Note: every value here is a machine-learned estimate of the named method's result; none was calculated or measured. Some random noise has been added.

The ML-r2SCAN+rVV10 number for the relaxed film-substrate work of separation of the Ag(111)/MoSi2(001) (molybdenum disilicide type) boundary decorated with 9.8e14 phosphorus atoms per square centimetre (remark: this method has passed no lab check, and failed one on pairs that react) is 1.00 J m⁻².
Turning to WC on Si(001) with an interstitial copper atom at the interface (remark: an idealized interface), the ML-r2SCAN best-site segregation energy (interface minus semiconductor interior) amounts to about -1.1 eV.
We consider the Hf2Au (relaxed from COD 1510176)/Si(110) heterointerface hosting one lithium atom in an interstitial position (remark: an idealized interface), for which the ML-r2SCAN segregation energy (minimum dopant energy over interface sites minus its energy within the semiconductor) is -0.8 eV.
Modelling the Cu(111)-on-CaO(001) (rock salt type) interface carrying hydrogen at a coverage of 0.73 ML (remark: not checked against measurements) with ML-r2SCAN, one finds that the work of separation (relaxed separated slabs minus the joined interface, per unit area, with the impurity on its preferred side) is 0.65 J m⁻².
Result for the Sn_Ge substitutional defect at the interface of Pt (fcc) on Ge(111) (remark: an idealized interface), ML-r2SCAN level, segregation energy (final minus initial energy as the dopant leaves the semiconductor interior for the best interface site): about 0.0 eV.
The film-substrate work of separation (including relaxation, with the impurity remaining on the surface where it is more stable) for the W(110)/MgO(110) (rock salt type) boundary decorated with chlorine at a coverage of 0.45 ML (remark: this method failed a lab check: a work of adhesion's change between two substrates), according to ML-r2SCAN+rVV10, is about 0.5 J m⁻².
The complex binding energy (> 0 is attractive) for neutral defects for niobium substituting for zinc adjacent to yttrium substituting for zinc (Nb_Zn–Y_Zn) in zinc-blende ZnS (F-43m), according to ML-HSE06, is 0.89 eV.
What does ML-HSE06 give for the binding energy of the complex for neutral defects (positive means attraction) of scandium at the germanium position paired with cadmium at the germanium position (Sc(Ge)–Cd(Ge)) in zinc blende SiGe (an ordered alloy)? 0.8 eV.
Turning to the Al3Sc(111)/TiSi(001) (FeB type) junction incorporating an amount of oxygen equivalent to 0.60 ML (remark: not checked against measurements), the ML-r2SCAN work of adhesion (energy per area to part the interface into relaxed surfaces, leaving the impurity where the energy is lower) amounts to about 0.7 J m⁻².
